# Approximate values from a learned model for real and hypothetical materials (not calculations)

ML-r²SCAN+rVV10 gives Ba4Na3Cu4H9Cl4O12 (P-1) (at 300 K) a κ_lat without phonon-isotope scattering of 1.14 W m⁻¹ K⁻¹. ML-r²SCAN+U gives CaMg7O12 (Im-3) (at 300 K) a κ_lat without phonon-isotope scattering of 10.7 W m⁻¹ K⁻¹. ML-r²SCAN+rVV10 predicts that Ag2Cl4Mg (Fd-3m) (at 300 K) has a κ_lat without phonon-isotope scattering of 0.62 W m⁻¹ K⁻¹. ML-r2SCAN predicts that AlMoO4 (Immm) (temperature: 300) has a directionally averaged lattice thermal conductivity κl at 300 K for a monoisotopic composition (Peierls–Boltzmann equation, r2SCAN) of 23.4 W m⁻¹ K⁻¹. ML-r2SCAN predicts that AgIn3Te14Y6 (P3) (temperature: 300) has a directionally averaged lattice thermal conductivity κl at 300 K for a monoisotopic composition (Peierls–Boltzmann equation, r2SCAN) of 0.58 W m⁻¹ K⁻¹. ML-r²SCAN+rVV10 predicts that Br4Nb3Te2 (P-1) has a directionally averaged lattice thermal conductivity κl at 300 K for a monoisotopic composition (Peierls–Boltzmann equation, r2SCAN) of 3.7 W m⁻¹ K⁻¹. ML-r²SCAN+rVV10 predicts that Bi3In3Ni7PbThZr6 (R3) (temperature: 300) has a directionally averaged lattice thermal conductivity κl at 300 K for a monoisotopic composition (Peierls–Boltzmann equation, r2SCAN) of 6.0 W m⁻¹ K⁻¹. ML-r2SCAN predicts that AuCa2Na3O6 (C2/m) (at 300 K) has a κ_lat without phonon-isotope scattering of 5.7 W m⁻¹ K⁻¹. ML-r2SCAN predicts that HgLiS4Se (C2/c) (at 300 K) has a κ_lat without phonon-isotope scattering of 0.72 W m⁻¹ K⁻¹. ML-r²SCAN+rVV10 predicts that Rb2Se (Fm-3m) (at 300 K) has a κ_lat without phonon-isotope scattering of 2.46 W m⁻¹ K⁻¹. ML-r2SCAN gives O22Ti3V4Zn6 (P-1) a directionally averaged lattice thermal conductivity κl at 300 K for a monoisotopic composition (Peierls–Boltzmann equation, r2SCAN) of 2.18 W m⁻¹ K⁻¹. ML-r²SCAN+rVV10 gives CaCl2 (P-3m1) a directionally averaged lattice thermal conductivity κl at 300 K for a monoisotopic composition (Peierls–Boltzmann equation, r2SCAN) of 4.6 W m⁻¹ K⁻¹. ML-r2SCAN predicts that AuInLa2Te5 (P21/m) (temperature: 300) has a directionally averaged lattice thermal conductivity κl at 300 K for a monoisotopic composition (Peierls–Boltzmann equation, r2SCAN) of 0.53 W m⁻¹ K⁻¹. ML-r²SCAN+rVV10 predicts that CuNaS3Ti (Pnma) has a directionally averaged lattice thermal conductivity κl at 300 K for a monoisotopic composition (Peierls–Boltzmann equation, r2SCAN) of 2.06 W m⁻¹ K⁻¹. ML-r2SCAN predicts that AsBCa3O3 (P63/mmc) (at 300 K) has a κ_lat without phonon-isotope scattering of 3.19 W m⁻¹ K⁻¹. ML-r2SCAN predicts that Al2As3La (Cmc21) (at 300 K) has a κ_lat without phonon-isotope scattering of 3.5 W m⁻¹ K⁻¹. ML-r²SCAN+U gives MnO6V2Zr (P-1) (at 300 K) a κ_lat without phonon-isotope scattering of 7.7 W m⁻¹ K⁻¹. ML-r²SCAN+rVV10 gives AgAlSe2Sn4Te5 (P212121) a directionally averaged lattice thermal conductivity κl at 300 K for a monoisotopic composition (Peierls–Boltzmann equation, r2SCAN) of 0.43 W m⁻¹ K⁻¹. ML-r2SCAN predicts that AgTe2Y (P63mc) (temperature: 300) has a directionally averaged lattice thermal conductivity κl at 300 K for a monoisotopic composition (Peierls–Boltzmann equation, r2SCAN) of 1.05 W m⁻¹ K⁻¹. ML-r2SCAN gives LiS2Y (R-3m) (at 300 K) a κ_lat without phonon-isotope scattering of 2.91 W m⁻¹ K⁻¹. ML-r²SCAN+U predicts that CoIn2O6Ti (P1) (at 300 K) has a κ_lat without phonon-isotope scattering of 7.1 W m⁻¹ K⁻¹. ML-r2SCAN gives Sr2ZrO4 (P42/ncm) (at 300 K) a κ_lat without phonon-isotope scattering of 1.99 W m⁻¹ K⁻¹. ML-r²SCAN+U gives La4O6Pd (R-3c) (at 300 K) a κ_lat without phonon-isotope scattering of 2.41 W m⁻¹ K⁻¹. ML-r²SCAN+rVV10 predicts that SbSe3Th (P3) (at 300 K) has a κ_lat without phonon-isotope scattering of 1.20 W m⁻¹ K⁻¹.